Estimates for ideal, clean interfaces

| formula | theory | work of separation per unit area [J m-2] |
|---|---|---|
| rhombohedral LaCuO₂(01-12)/cubic Si(100) | surrogate r2SCAN+rVV10 | 1.91 |